Surrogate-model predictions

With surrogate hybrid DFT (HSE06), we obtain for the complex formed by a chlorine-for-carbon substitution and a scandium-for-carbon substitution in 4H-carborundum a pairing energy (Cl(C)^{•} + Sc(C)′ ⇌ (Cl(C)-Sc(C))^{×}, positive = bound) of 0.98 eV.